Calculated results with some random noise added

{"formula": "monoclinic HfO2", "case": "substitutional Mg on the Hf sublattice", "xc": "approximate HSE06", "remark": "the host may rearrange around Mg_Hf(+1)", "+1/0 ionization level above the VBM [eV]": 1.05}